Learned estimates of DFT results for materials that may not exist (not simulated directly)

Sc2Sb/Si (001) interface, with Se segregated at the interface by ML-r²SCAN with HSE06 band edges (remark: this method failed a lab check) -> n-type barrier height 0.1 eV
YIn3/AlGaSb2 (001) interface by ML-r²SCAN with HSE06 band edges (remark: this method failed a lab check) -> n-type barrier height 0.2 eV